Surrogate-model predictions

formula, case, functional, result
baddeleyite-type HfO2, nearest-neighbour configuration of Be occupying one Hf site and Si substituting for Hf, estimated HSE06, energy gain upon Be_Hf(-2) + Si_Hf(-2) → Be_Hf–Si_Hf(-4) -0.08 eV
wurtzite GaN, nearest-neighbour pair of a single P atom replacing N and Hf at a site normally held by Ga, surrogate HSE06, binding energy of the neutral pair -0.22 eV